Sr5Al6O14 [P21/c], (010) surface, from the bulk band edges / ML-r2SCAN / valence band maximum below the vacuum level: 5.28 eV